Estimates for ideal, clean interfaces

According to ML-r2SCAN+rVV10, cubic TmMg(110)/hexagonal PdTe(0001) has a work of separation of 3.1 J/m².
At the ML-r2SCAN+rVV10 level, Fm-3m TiN(100) on Cmcm ZrSi2(001) shows a work of separation of 1.8 J/m².
According to ML-r2SCAN+rVV10, F-43m BAs(110) on Pna21 MgSiN2(100) has a work of separation of 2.1 J/m².
At the ML-r2SCAN+rVV10 level, the K(110)/MoSi2(101) interface (remark: this method has passed no lab check, and failed one on pairs that react) shows a work of separation of 1.2 J/m².
According to ML-r2SCAN+rVV10, cubic Laves phase YNi2(111)/bcc Li(110) has a work of separation of 1.8 J/m².
At the ML-r2SCAN+rVV10 level, orthorhombic PtSi(101)/cubic Li2S(111) (remark: this method failed a lab check: work of separation) shows a work of separation of 0.8 J/m².
According to ML-r2SCAN+rVV10, tetragonal MoSi2(001)/perovskite LaRhO3(001) (remark: this method failed a lab check: work of separation) has a work of separation of 3.6 J/m².
According to ML-r2SCAN+rVV10, the Ce(111)/MgF2(110) interface (remark: this method failed a lab check: a work of adhesion's change between two substrates) has a work of separation of 0.9 J/m².
According to ML-r2SCAN+rVV10, L21 Co2FeAl(100)/tetragonal FePt(101) has a work of separation of 4.1 J/m².
According to ML-r2SCAN+rVV10, the Ca(001)/LiTaO3(10−10) interface (remark: this method failed a lab check: a work of adhesion's change between two substrates) has a work of separation of 1.4 J/m².
At the ML-r2SCAN+rVV10 level, hexagonal Cd(0001)/L21 Co2FeAl(111) shows a work of separation of 2.4 J/m².
At the ML-r2SCAN+rVV10 level, P4mm PbTiO3(100) on P213 ZrOS(100) shows a work of separation of 2.3 J/m².
At the ML-r2SCAN+rVV10 level, P21/m TaSe3(001) on Fm-3m Co2MnAl(110) shows a work of separation of 1.6 J/m².
At the ML-r2SCAN+rVV10 level, tetragonal Rb2CaH4(001)/rock-salt LiF(100) shows a work of separation of 0.1 J/m².
At the ML-r2SCAN+rVV10 level, fluorite-type PrH2(110)/orthorhombic BaSiO3(001) (remark: this method failed a lab check: work of separation) shows a work of separation of 0.8 J/m².
According to ML-r2SCAN+rVV10, Immm Sr2PdO3(001) on Cmcm CaSO4(100) has a work of separation of 0.5 J/m².
At the ML-r2SCAN+rVV10 level, orthorhombic BaZnOS(001)/cubic CsBr(110) shows a work of separation of 0.3 J/m².
According to ML-r2SCAN+rVV10, α-ThSiO4(110)/rhombohedral Y6WO12(01-12) has a work of separation of 1.7 J/m².
According to ML-r2SCAN+rVV10, Pu2C3-type Y2C3(110)/orthorhombic SrZrO3(001) (remark: this method failed a lab check: work of separation) has a work of separation of 1.8 J/m².
According to ML-r2SCAN+rVV10, cubic Li2AgSb(110)/cubic CaF2(110) has a work of separation of 0.9 J/m².
At the ML-r2SCAN+rVV10 level, tetragonal Nb3B2(111)/hexagonal AlB2(10-11) shows a work of separation of 4.1 J/m².
At the ML-r2SCAN+rVV10 level, NaCl-type HoS(100)/cubic Cu3TaSe4(110) (remark: this method failed a lab check: work of separation) shows a work of separation of 0.9 J/m².
At the ML-r2SCAN+rVV10 level, the Mg(0001)/RhSi(001) interface (remark: this method has passed no lab check, and failed one on pairs that react) shows a work of separation of 2.1 J/m².
At the ML-r2SCAN+rVV10 level, P63/mmc Mg(10-11) on F-43m BP(110) (remark: this method failed a lab check: work of separation) shows a work of separation of 2 J/m².
At the ML-r2SCAN+rVV10 level, hexagonal Be(10-11)/monoclinic YNbO4(010) (remark: this method failed a lab check: work of separation) shows a work of separation of 1 J/m².
At the ML-r2SCAN+rVV10 level, cubic KCl(100)/cubic Li2Se(110) shows a work of separation of 0.2 J/m².
At the ML-r2SCAN+rVV10 level, cubic Li2S(110)/cubic Ba2MgWO6(100) shows a work of separation of 0.8 J/m².
At the ML-r2SCAN+rVV10 level, cubic ScS(100)/fcc Pd(111) shows a work of separation of 3.1 J/m².
According to ML-r2SCAN+rVV10, rhombohedral AlF3(0001)/hexagonal Na3P(0001) has a work of separation of 1.6 J/m².
At the ML-r2SCAN+rVV10 level, I4/mmm In(101) on I4mm BaSrTi2O6(100) [perovskite (110)] (remark: this method failed a lab check: work of separation) shows a work of separation of 0.8 J/m².
According to ML-r2SCAN+rVV10, layered LiNbO2(0001)/chalcopyrite CuBS2(103) has a work of separation of 0.8 J/m².
At the ML-r2SCAN+rVV10 level, TaN(11-20) [P-6m2]/λ-LaBO3(100) (remark: this method failed a lab check: work of separation) shows a work of separation of 1.8 J/m².